# Estimates from a network trained on simulations (not simulated directly)

We ran ML-r2SCAN on BaRuAl4Si2 (P4/mmm) and found that its elastic constant (C13) is 54 GPa.
When glassy Ge42Te26Ga25Sb7 is calculated with ML-r²SCAN+rVV10 (remark: a learned potential made the glass), the mean bond length is 2.581 Å.
We ran ML-r2SCAN on Sr5PN5 (C2/m) and found that its highest phonon frequency is 892 cm-1.
We ran ML-r²SCAN with HSE06 band edges on O_F in SrCF (C2/m) (in the growth that favours it most) (remark: further charges may be stable) and found that its formation energy with Fermi level at valence band top (charge -1) is 3.38 eV.